Machine-learning estimates, not calculations

ML-predicted r2SCAN+rVV10 gives the tetragonal Ir3Si(001)/hexagonal TaB2(0001) interface a separation work of 6.71 J m-2.

ML-predicted r2SCAN+rVV10 predicts that the CsCl-type ThTe(111)/hexagonal MoS2(0001) interface (remark: this method failed a lab check: work of separation) has a separation work of 1.65 J m-2.